Machine-learning estimates, not calculations

4H-SiC, Sb_C substitutional defect and N at a site normally held by C side by side by surrogate HSE06 (remark: shallow levels aren't counted) -> +1/0 thermodynamic level (from VBM) 2.76 eV
wurtzite AlN, K substituting for Al and the Be_Al substitutional defect side by side by ML-estimated HSE06 (remark: shallow levels aren't counted) -> transition level above valence band (+2/+1) 0.19 eV
crystalline InGaZnO4, with Ga and Zn ordered in rows, Si-on-Ga substitution directly beside Li on the Ga sublattice by surrogate HSE06 (remark: shallow levels aren't counted) -> thermodynamic charge transition level (+1/0) from the valence band 0.48 eV
orthorhombic Si2N2O, P on N's site next to interstitial Be by ML-estimated HSE06 (remark: shallow levels aren't counted) -> transition level above valence band (0/-2) 6.17 eV
wurtzite BeO [P63mc], complex of B on the Be site and B at a Be site by estimated HSE06 (remark: shallow levels aren't counted) -> transition level above valence band (-4/-5) 9.47 eV
m-HfO2, Ta-on-Hf substitution and a single Mn atom replacing Hf on neighbouring sites by ML-HSE06 (remark: shallow levels aren't counted) -> location of ε(0/-1) above the valence band edge 2.53 eV
rutile TiO2 [P42/mnm], nearest-neighbor pair of substitutional Sn on the Ti sublattice and Fe in place of one Ti atom by ML-predicted HSE06 (remark: shallow levels aren't counted) -> location of ε(+1/0) above the valence band edge 0.7 eV
wurtzite GaN, first-neighbour pair formed by C at an interstitial site and Ca on the Ga sublattice by ML-estimated HSE06 (remark: shallow levels aren't counted) -> +1/0 thermodynamic level (from VBM) 1.73 eV
Hf0.5Zr0.5O2 in hafnia's polar orthorhombic form, with Hf and Zr in alternate (001) planes, Ta on Hf's site next to Ti on Zr's site by ML-HSE06 (remark: shallow levels aren't counted) -> (0/-1) level measured from the valence band maximum 4.78 eV
molybdenite (MoS2) [P63/mmc], nearest-neighbor pair of a vacant Mo site and Cu in place of one Mo atom by surrogate HSE06 (remark: shallow levels aren't counted) -> -2/-3 charge-state transition energy above the VBM 1.16 eV
diamond, Mn interstitial beside N replacing a C atom by estimated HSE06 (remark: shallow levels aren't counted) -> transition level above valence band (+2/+1) 1.04 eV
wurtzite ZnO [P63mc], single Zn interstitial next to In occupying one Zn site by ML-predicted HSE06 (remark: shallow levels aren't counted) -> transition level above valence band (+3/+1) 2.22 eV
HfSiO4 [I41/amd], Cl_O-Ta_Si complex by estimated HSE06 (remark: shallow levels aren't counted) -> +2/+1 charge-state transition energy above the VBM 4.83 eV
ZB GaAs, complex of Sc on the Ga site and a missing Ga atom by ML-predicted HSE06 (remark: shallow levels aren't counted) -> E(-2/-3) − E_VBM 0.72 eV
alpha-quartz SiO2 [P3221], nearest-neighbour pair of an extra H atom between lattice sites and Sc occupying one Si site by estimated HSE06 (remark: shallow levels aren't counted) -> energy of the 0/-2 transition above the valence band top 6.35 eV
zinc-blende BN, Cu interstitial directly beside Be on the B sublattice by surrogate HSE06 (remark: shallow levels aren't counted) -> (0/-2) level measured from the valence band maximum 5.62 eV